Surrogate-model predictions

Q: What does ML-r2SCAN+rVV10 give for Fm-3m Cu(100) on Fm-3m NaH(100) (remark: this method failed a lab check: work of separation)?
A: The separation work is 0.9 J m⁻².

Task: estimate the ML-r2SCAN+rVV10 result for tetragonal PdHg(110)/GaSe(0001) (P6_3/mmc) (remark: this method failed a lab check: work of separation).
Answer: separation work 0.4 J m⁻²

Task: estimate the ML-r2SCAN+rVV10 result for hexagonal Ti3SiC2(0001)/cubic TiIr3(111).
Answer: separation work 5.6 J m⁻²

Q: What does ML-r2SCAN+rVV10 give for hexagonal Lu(10-10)/orthorhombic YGe3(021)?
A: The separation work is 2.7 J m⁻².

Q: What does ML-r2SCAN+rVV10 give for tetragonal CuGaS2(110)/orthorhombic Gd3NbO7(100)?
A: The separation work is 1.4 J m⁻².

Q: What does ML-r2SCAN+rVV10 give for orthorhombic NiSi(001)/rhombohedral RbSmO2(10-14) (remark: this method failed a lab check: work of separation)?
A: The separation work is 1.2 J m⁻².

Q: What does ML-r2SCAN+rVV10 give for rhombohedral PdCoO2(01-15)/tetragonal HfSiO4(110) (remark: this method failed a lab check: work of separation)?
A: The separation work is 1 J m⁻².

Q: What does ML-r2SCAN+rVV10 give for orthorhombic Mo2C(010)/tetragonal Nb4O5(100)?
A: The separation work is 4.3 J m⁻².

Q: What does ML-r2SCAN+rVV10 give for cubic HfRu(110)/cubic Nb3Sn(110)?
A: The separation work is 4 J m⁻².

Task: estimate the ML-r2SCAN+rVV10 result for tetragonal Sr2Nb5O9(001)/orthorhombic CaZrO3(010) (remark: this method failed a lab check: work of separation).
Answer: separation work 2.7 J m⁻²

Task: estimate the ML-r2SCAN+rVV10 result for cubic LaMg3(110)/tetragonal ZrO2(100) (remark: this method failed a lab check: work of separation).
Answer: separation work 1.6 J m⁻²

Q: What does ML-r2SCAN+rVV10 give for rhombohedral Ni3Se2(01-12)/tetragonal CoPt(100)?
A: The separation work is 2.3 J m⁻².

Task: estimate the ML-r2SCAN+rVV10 result for I-42d AgGaS2(110) on R-3m RbDyS2(10-11).
Answer: separation work 0.5 J m⁻²

Task: estimate the ML-r2SCAN+rVV10 result for P42/mnm MnF2(100) on R-3m KErTe2(10-14).
Answer: separation work 0.7 J m⁻²

Q: What does ML-r2SCAN+rVV10 give for Fm-3m ThN(100) on P42/mnm SnO2(100) (remark: this method failed a lab check: work of separation)?
A: The separation work is 3.8 J m⁻².

Q: What does ML-r2SCAN+rVV10 give for hexagonal Mo2GaC(0001)/rhombohedral RbHoO2(0001) (remark: this method failed a lab check: work of separation)?
A: The separation work is 0.4 J m⁻².

Task: estimate the ML-r2SCAN+rVV10 result for tetragonal Nb3Si2(100)/hexagonal Hf2S(10-12).
Answer: separation work 4.4 J m⁻²

Q: What does ML-r2SCAN+rVV10 give for cubic V3Sn(111)/cubic V(111)?
A: The separation work is 5.6 J m⁻².

Task: estimate the ML-r2SCAN+rVV10 result for cubic HfRu(110)/cubic RhSi(110).
Answer: separation work 4.3 J m⁻²

Task: estimate the ML-r2SCAN+rVV10 result for Pnma Co2Si(100) on Pa-3 MgTe2(100) (remark: this method failed a lab check: work of separation).
Answer: separation work 2.4 J m⁻²

Q: What does ML-r2SCAN+rVV10 give for cubic NiAl(111)/TiSi2(010) (Cmcm)?
A: The separation work is 4 J m⁻².

Q: What does ML-r2SCAN+rVV10 give for tetragonal TiAl(110)/orthorhombic CrB4(101)?
A: The separation work is 4.3 J m⁻².

Task: estimate the ML-r2SCAN+rVV10 result for Pnnm Ti2Se(100) on I4/m Nb5Se4(110).
Answer: separation work 2.3 J m⁻²

Task: estimate the ML-r2SCAN+rVV10 result for tetragonal Hf2Si(001)/cubic BN(110) (remark: this method failed a lab check: work of separation).
Answer: separation work 2.8 J m⁻²

Task: estimate the ML-r2SCAN+rVV10 result for cubic Al(100)/tetragonal NiSi3P4(100) (remark: this method failed a lab check: work of separation).
Answer: separation work 1.8 J m⁻²

Task: estimate the ML-r2SCAN+rVV10 result for F-43m AlAs(110) on R-3m RbDyS2(0001).
Answer: separation work 0.2 J m⁻²

Q: What does ML-r2SCAN+rVV10 give for La(111) bonded to NiGe(111) (MnP structure) (remark: this method has passed no lab check, and failed one on pairs that react)?
A: The ideal work of separation (W_sep) is 2.7 J m⁻².

Task: estimate the ML-r2SCAN+rVV10 result for orthorhombic RuB2(110)/tetragonal CaZnF4(101) (remark: this method failed a lab check: work of separation).
Answer: separation work 1.4 J m⁻²

Q: What does ML-r2SCAN+rVV10 give for monoclinic CoGe(001)/cubic ZrRh3(111)?
A: The separation work is 3.8 J m⁻².

Q: What does ML-r2SCAN+rVV10 give for P4/nmm BiOBr(001) on P-3m1 SrZn2P2(10-11)?
A: The separation work is 0.4 J m⁻².

Task: estimate the ML-r2SCAN+rVV10 result for cubic TbAs(100)/tetragonal Fe2B(101).
Answer: separation work 2.2 J m⁻²

Q: What does ML-r2SCAN+rVV10 give for R-3m RbErS2(0001) on Fdd2 Au2O3(010)?
A: The separation work is 0.7 J m⁻².